1. amorphous As46Te46Ga8: an ML model of a learned potential dens. 5.24 g/cm^3
2. amorphous Ti0.9Yb0.1O1.95 on GaAs: ML-r2SCAN with hybrid band edges (remark: a learned potential made the glass; this method failed a lab check) conduction-band offset ΔE_c (insulator relative to the semiconductor) 0.64 eV
3. BiCTi6 in #166: ML-r²SCAN free-carrier plasma frequency 2.01 eV
4. Hf2NTl(20-21) surface in #194: ML-r²SCAN surface formation energy 1.49 J m⁻²
5. BaMgRhSi in P4/nmm: ML-r²SCAN free-carrier plasma frequency 3.79 eV
6. As4GeNa2S7Sr in #2: ML-r²SCAN (remark: without LO-TO splitting) highest Γ-point phonon frequency 395 cm⁻¹
7. Ir4SnTiZn2 in #123: ML-r²SCAN formation energy per atom -0.48 eV/atom
8. Cd(0001) on top of matlockite-structured LaOCl(001): ML-r2SCAN+rVV10 with HSE06 band edges E_c − E_F at the interface 1.41 eV